Output of a DFT surrogate for materials that may not exist.

ML-r²SCAN run on intermetallic Ti3VMn2 (P4/mmm, #123) finished: estimated band gap = 0.00 eV
ML-r²SCANh run on gadolinium dysprosium iron oxide GdDyFe2O6 (Cmc2_1, #36) (remark: 4f levels left out) finished: estimated band gap = 3.19 eV
ML-r²SCAN+rVV10 run on PaNaTe2S (Cmcm, #63) finished: estimated band gap = 0.60 eV
ML-r²SCAN run on LiPrS2O8 (P2_1/c, #14) (remark: 4f levels left out) finished: estimated band gap = 6.12 eV
ML-r²SCAN run on Hf5Sn3 (I4/mcm) finished: estimated band gap = 0.00 eV
ML-r²SCAN+U run on MnInP2O8 (P-1, #2) finished: estimated band gap = 1.54 eV
ML-r²SCAN+rVV10 run on indium tin antimonide InSnSb (P6_3mc, #186) finished: estimated band gap = 0.00 eV
ML-r²SCAN run on yttrium rhodium gallium silicide Y2Rh3GaSi4 (P-4m2, #115) finished: estimated band gap = 0.00 eV
ML-SCAN run on Na3GeTe3 (P2_1/c, #14) finished: estimated band gap = 1.69 eV
ML-r²SCAN run on intermetallic Ru3Sn (P4/mmm, #123) finished: estimated band gap = 0.00 eV
ML-r²SCAN run on intermetallic Ni3Rh2Pt6 (P-1, #2) finished: estimated band gap = 0.00 eV
ML-r²SCAN run on HgTi4CaNO (P2_1/c, #14) finished: estimated band gap = 0.00 eV
ML-r²SCAN run on intermetallic SrLa3Ru (Cmmm, #65) finished: estimated band gap = 0.00 eV
ML-r²SCAN run on Ni2Sn (P-1) finished: estimated band gap = 0.00 eV
ML-r²SCAN+U run on CsSi2F7 (P2/m, #10) finished: estimated band gap = 5.40 eV
ML-r²SCAN run on Pd2InF7 (P-43m) finished: estimated band gap = 1.61 eV